crystal & theory & electron barrier [eV] \\
\hline
Au(111) on CaF$_2$(111) & ML-r²SCAN+rVV10 with HSE06 band edges & 4.79 \\
Au(111) on Si-terminated La$_2$SiO$_5$(010) & ML-r²SCAN+rVV10 with HSE06 band edges & 3.15 \\
Al(001) on BaWO$_4$(001) & ML-r²SCAN+rVV10 with HSE06 band edges & 1.36 \\
Cd(0001) on BaO(110) (rock salt structure) & ML-r²SCAN+rVV10 with HSE06 band edges & 0.68 \\
Ag(111) on InTaO$_4$(010) & ML-r²SCAN+rVV10 with HSE06 band edges & 2.22 \\
Ir(001) on Sr-terminated SrHfO$_3$(010) & ML-r²SCAN+rVV10 with HSE06 band edges & 2.62 \\
Ba(110) on Ta$_2$O$_5$(100) & ML-r²SCAN+rVV10 with HSE06 band edges & 0.38 \\
Ti(0001) on KTaO$_3$(110) & ML-r²SCAN+rVV10 with HSE06 band edges & -0.36 \\
Rh(001) on LaScO$_3$(001) & ML-r²SCAN+rVV10 with HSE06 band edges & 2.72 \\
Al(111) on Bi2O3(−101) (bismite structure) & ML-r²SCAN+rVV10 with HSE06 band edges & 1.08 \\
Sb(0001) on Na2O(111) (antifluorite structure) & ML-r²SCAN+rVV10 with HSE06 band edges & 2.65 \\
CuZn(110) on CaZrO$_3$(001) & ML-r²SCAN+rVV10 with HSE06 band edges & 1.93 \\
Os(0001) on KCl(001) & ML-r²SCAN+rVV10 with HSE06 band edges & 3.30 \\
Sn(100) on CaTiO$_3$(001) & ML-r²SCAN+rVV10 with HSE06 band edges & 0.19 \\
RuAl(110) on Ca-ended CaZrO3(010) (orthorhombic perovskite structure) & ML-r²SCAN+rVV10 with HSE06 band edges & 1.93 \\
Na(110) on Ta$_2$O$_5$(110) & ML-r²SCAN+rVV10 with HSE06 band edges & 0.60 \\
Be(0001) on LiTaO$_3$(11$\bar{2}$0) & ML-r²SCAN+rVV10 with HSE06 band edges & 1.09 \\
Cu(111) on Y2SiO5(001) (X2 oxyorthosilicate structure) & ML-r²SCAN+rVV10 with HSE06 band edges & 3.39 \\
Al3Sc(111) on Y2Si2O7(110) (thortveitite structure) & ML-r²SCAN+rVV10 with HSE06 band edges & 1.95 \\
CuPd(110) on Li$_3$PO$_4$(110) & ML-r²SCAN+rVV10 with HSE06 band edges & 4.96 \\
Mo(110) on layered boron nitride-structured BN(0001) & ML-r²SCAN+rVV10 with HSE06 band edges & 2.71 \\
Fe(110) on HfGeO$_4$(001) & ML-r²SCAN+rVV10 with HSE06 band edges & 2.04 \\
Ni(111) on TeO$_2$(101) & ML-r²SCAN+rVV10 with HSE06 band edges & 1.76 \\
Ir(111) on 4H-structured SiC(10$\bar{1}$0) & ML-r²SCAN+rVV10 with HSE06 band edges & 1.94 \\